Neural-network predictions

formula; symmetry; theory; bulk resistivity at room temperature [uOhm cm]
Ca2CuRhN2; Pmmm, orthorhombic; ML-r2SCAN meta-GGA; 6.0
Pd9Cu2Zn; P2, monoclinic; ML-r2SCAN meta-GGA; 14.2
TiVB2; R-3m; ML-DFT (PBEsol); 11.8
WCoGa2; P6_3/mmc, hexagonal; ML-r2SCAN meta-GGA; 26.7
Mg3Cu13Sb3As2Pd6; R3m; ML-r2SCAN meta-GGA; 23.7
YbRhAl2; Cmcm, orthorhombic; ML-r2SCAN meta-GGA; 20.8
YGeSe; P4/nmm, tetragonal; ML-PBEsol + SOC; 26.2
CaIrIn3; P3m1, trigonal; ML-r2SCAN meta-GGA; 23.8